Compound	Space group	Case	Theory	Remark	Result
ZnBe3Se4	#215	(Zn_Se + Se_Zn) defect complex, charge: 0	ML-DFT (r2SCAN)	-	energy to exchange two nearby atoms 7.10 eV
Ca2SnGeSi2O10	#2	neutral vacancy on the O sublattice (V_{O}), O-rich	ML-DFT (r2SCAN)	-	formation energy 4.32 eV
Ta2C (0 1 0)	#18	-	ML-DFT (r2SCAN)	-	work function 3.85 eV
CuBa31O32	#221	-	ML-DFT (r2SCAN)	-	hole mass 3.8 m_e
amorphous Al-Ti-Zr-O (cation ratio Al:Ti:Zr = 53:30:17)	-	-	ML-r²SCAN+rVV10	a learned potential made the glass	Young's modulus 144 GPa
Cs3In2(NO3)3F6 (1 1 -1)	#15	from the bulk band edges	ML-DFT (r2SCAN)	-	ionization energy 6.83 eV
Zr2Cu–zinc oxide (0001) interface	-	-	ML-DFT (r2SCAN)	-	interface energy -4.96 J/m²
P63/mmc RhTe(10-10) on Pm-3m KMgH3(100)	-	-	ML-r²SCAN+rVV10 with HSE06 band edges	this method failed a lab check	electron barrier 2.27 eV
AsH4Cl	#129	-	ML-r²SCAN+rVV10	-	electron effective mass 0.53 electron masses
C17H15BrO	#5	-	ML-TASK	-	estimated band gap 3.81 eV
V4Cr8Se14S7	#63	-	ML-DFT (r2SCAN)	-	estimated band gap 0.00 eV
Ca11ZrC24	P-1	(1-10) surface	ML-DFT (r2SCAN)	-	adsorption energy of CO by r2SCAN -1.03 eV